Values estimated by a neural network (not calculations).

Within ML-r2SCAN with hybrid band edges, amorphous Si0.7Pr0.3O1.85 on GaN (remark: a learned potential made the glass; this method failed a lab check; 4f levels left out) is found to have a conduction-band edge of Si$_{0.7}$Pr$_{0.3}$O$_{1.85}$ above that of GaN of 3.19 eV.
amorphous B1Te0.91N0.39 on GaN was studied in ML-r2SCAN with hybrid band edges (remark: a learned potential made the glass; this method failed a lab check), where its conduction-band edge of B$_{1}$Te$_{0.91}$N$_{0.39}$ above that of GaN equals 1.46 eV.
Within ML-r2SCAN with hybrid band edges, an a-Sn$_{0.8}$Al$_{0.2}$O$_{1.9}$/GaN stack (remark: a learned potential made the glass; this method failed a lab check) is found to have a conduction-band edge of Sn$_{0.8}$Al$_{0.2}$O$_{1.9}$ above that of GaN of -0.83 eV.
Within ML-r2SCAN with hybrid band edges, an a-Sc$_{0.9}$Sr$_{0.1}$O$_{1.45}$/1L WSe$_{2}$ stack (remark: a learned potential made the glass; this method failed a lab check) is found to have a conduction-band edge of Sc$_{0.9}$Sr$_{0.1}$O$_{1.45}$ above that of WSe$_{2}$ of 2.38 eV.
Within ML-r2SCAN with hybrid band edges, amorphous GaScO3 on GaN (remark: a learned potential made the glass; this method failed a lab check) is found to have a conduction-band edge of GaScO$_{3}$ above that of GaN of 1.18 eV.
Within ML-r2SCAN with hybrid band edges, an a-Si$_{0.9}$Ge$_{0.1}$O$_{1.9}$/GaN stack (remark: a learned potential made the glass; this method failed a lab check) is found to have a conduction-band edge of Si$_{0.9}$Ge$_{0.1}$O$_{1.9}$ above that of GaN of 3.44 eV.
an a-Al$_{0.8}$B$_{0.2}$O$_{1.29}$N$_{0.14}$/4H-SiC stack was studied in ML-r2SCAN with hybrid band edges (remark: a learned potential made the glass; this method failed a lab check), where its conduction-band edge of Al$_{0.8}$B$_{0.2}$O$_{1.29}$N$_{0.14}$ above that of 4H-SiC equals 1.22 eV.
Within ML-r2SCAN with hybrid band edges, amorphous Ta0.7Y0.3O2.2 on monolayer MoTe2 (remark: a learned potential made the glass; this method failed a lab check) is found to have a conduction-band edge of Ta$_{0.7}$Y$_{0.3}$O$_{2.2}$ above that of MoTe$_{2}$ of 1.05 eV.